formula & space group & method & bulk modulus B [GPa] \\
\hline
Tb3Ir2In3 & P-62m & ML-r2SCAN & 91 \\
Zn$_2$VGe & Fm$\bar{3}$m, no. 225 & ML-r2SCAN & 105 \\
AuLa$_{5}$Te$_{4}$ & Imm2, no. 44 & ML-PBEsol & 59 \\
CaZnGe2P4 & Pc & ML-r²SCAN+rVV10 & 66 \\
MgIn & Pm$\bar{3}$m, no. 221 & ML-LDA & 51 \\
VP4Ga3 & Fm-3c & ML-r2SCAN & 91 \\
CsAlSi$_2$As$_4$ & P2, no. 3 & ML-r2SCAN & 37 \\
TbAl$_2$Sn$_5$Bi$_7$ & Pm, no. 6 & ML-r2SCAN & 37 \\
barium orthothiophosphate & P2$_1$/c, no. 14 & ML-r²SCAN+rVV10 & 33 \\
La$_2$NiSn$_4$ & Amm2, no. 38 & ML-r2SCAN & 67 \\
YRh$_4$NiIn$_2$ & P4/mmm, no. 123 & ML-r2SCAN & 163 \\
BaSrYAlO$_5$ & P2$_1$/c, no. 14 & ML-r2SCAN & 112 \\
Sc3Ga6Ge3AuC2 & P-6m2 & ML-r2SCAN & 102 \\
BiRh$_3$O$_6$ & C2/m, no. 12 & ML-r2SCAN & 135 \\
K$_2$HClO & P2$_1$/m, no. 11 & ML-r2SCAN & 20 \\
H$_{21}$C$_{34}$S$_6$N$_{16}$ & Pm, no. 6 & ML-r²SCAN+rVV10 & 18 \\